Machine-learning estimates, not calculations

4H-SiC, complex formed by Na in an interstitial position and C-site F by ML-estimated hybrid DFT (HSE06) (remark: shallow levels aren't counted) -> transition level (4+/3+) above Ev 0.34 eV
polar orthorhombic HfO₂ (space group Pca2₁, #29), complex formed by O-site N and Hf-site Ag by ML-estimated hybrid DFT (HSE06) (remark: shallow levels aren't counted) -> donor level (+/0) above Ev 2 eV